Rough figures, taken from calculations and perturbed at random

[approximate HSE06] monoclinic HfO2, Nb atom occupying a Hf site beside Mg on the Hf site (remark: the host may rearrange around Mg_Hf–Nb_Hf(+1)): stabilization energy of the pair in Mg_Hf(0) + Nb_Hf(+1) → Mg_Hf–Nb_Hf(+1) = 0.31 eV